* CoGa4O7 [Cmcm]: ML-r2SCAN+U Debye temperature θ_D from the average phonon frequency 722 K
* YRhIrPd2 [P4/nmm]: ML-DFT-r2SCAN free-carrier plasma energy without interband screening 4.58 eV